β-Ca₃Al₂N₄; an ML model of an optimally tuned hybrid; estimated bandgap: 4.30 eV
melt-quenched amorphous Se₄₇Si₃₂Te₂₁; ML-r²SCAN with HSE06's shift (remark: a learned potential made the glass; this method failed a lab check); estimated optical band gap (Tauc): 1.84 eV
SrBaSi (Pnma), P on Si's site; ML-HSE06 (remark: further charges may be stable); charge-state transition level (+/0) referenced to the VBM: 0.52 eV
amorphous W47B39Nb14; ML-r2SCAN (remark: a learned potential made the glass); formation energy: -0.05 eV/atom
melt-quenched amorphous Y₀.₅₁La₀.₂₆Si₀.₂₃OxNy (N/(N+O) = 0.39); an ML model of a learned potential; volumetric mass density: 5.06 g/cc
C2 Sc3 (011̄11) (R3̄m, #166); ML-r2SCAN; surface energy σ: 1.18 J/m²
In27BiSn26 (F-43m); ML-HSE06; estimated bandgap: 0.00 eV
Ce3 Hf1 O8 (P1, #1); ML-r2SCAN; ε_inf: 6.24
Pd1 Te4 Ti1 (P2/m, #10); ML-r2SCAN; modulus of rigidity (G): 15.5 GPa
Nb (P6₃/mmc, #194), cobalt dissolved at low concentration; ML-r2SCAN; E_sol relative to the pure solute element: 0.44 eV
melt-quenched amorphous Zn₀.₅₅Al₀.₂₅In₀.₂O₁.₂₂₅; ML-r²SCAN+rVV10 (remark: a learned potential made the glass); formation energy: -2.05 eV/atom
1L InSe/Ru(112̄0) interface; ML-r²SCAN+rVV10 with HSE06 band edges (remark: this method failed a lab check); n-type Schottky barrier height: 1.03 eV